Machine-learning estimates for real and hypothetical materials (not calculations)

Be20PoS19 (I-4, no. 82), Be self-interstitial
functional: ML-r2SCAN+rVV10 with HSE06 band edges
remark: further charges may be stable
transition level above valence band (+1/0): 2.73 eV

La5Al5C6N2 (C2, no. 5), Al self-interstitial
functional: ML-r2SCAN with HSE06 band edges
remark: further charges may be stable
transition level above valence band (+1/0): 1.11 eV

Rb3SbTe4 (R3c, no. 161), H at an interstitial site
functional: ML-DFT-HSE06
remark: further charges may be stable
transition level above valence band (+1/0): 0.88 eV

HfCdP2 (P3m1, no. 156), Cd antisite on the Hf site
functional: ML-r2SCAN with HSE06 band edges
remark: further charges may be stable
transition level above valence band (+1/0): 0.11 eV

HfNb2O7 (Pa-3, no. 205), Cl incorporated on the O sublattice
functional: ML-r2SCAN with HSE06 band edges
remark: further charges may be stable
transition level above valence band (+1/0): 4.04 eV

Ti2ON2 (Cmc21), N vacancy
functional: ML-DFT-HSE06
remark: further charges may be stable
transition level above valence band (+1/0): 2.57 eV

Sc2AlN3 (Cmc21, no. 36), S incorporated on the N sublattice
functional: ML-DFT-HSE06
remark: further charges may be stable
transition level above valence band (+1/0): 3.02 eV

K2Zn3SiAs4 (Ibam, no. 72), Si self-interstitial
functional: ML-r2SCAN with HSE06 band edges
remark: further charges may be stable
transition level above valence band (+1/0): 0.56 eV

Sr2ZnTe3 (Pnma), Pm on Zn's site
functional: ML-DD-RSH-CAM
remark: further charges may be stable; 4f levels left out
transition level above valence band (+1/0): 2.07 eV

chalcopyrite MgGeAs2, missing As atom
functional: ML-DFT-HSE06
remark: further charges may be stable
transition level above valence band (+1/0): 0.33 eV

SrV2TeO8 (C2/m, no. 12), H at an interstitial site
functional: ML-DD-RSH-CAM
remark: further charges may be stable
transition level above valence band (+1/0): 1.39 eV

Zr3O3N2 (Cm, no. 8), S incorporated on the N sublattice
functional: ML-DD-RSH-CAM
remark: further charges may be stable
transition level above valence band (+1/0): 4.26 eV